Estimated by a model fitted to DFT

Formula; Space group; Case; Method; Result
4H-SiC; P63mc; As on Si's site next to Au on Si's site; ML-predicted HSE06; binding energy Eb ((As_Si–Au_Si)⁻ formed from As_Si⁺ + Au_Si²⁻, energy cost of separating the pair) 0.96 eV
HfO2; Pca21, orthorhombic; Co_i–C_i pair; ML-HSE06; binding energy Eb (Fermi energy at the conduction band edge, energy cost of separating the pair) 0.27 eV
θ-Al2O3; -; interstitial I (I_i) diffusion, charge state -1; ML-predicted r2SCAN; migration barrier 0.59 eV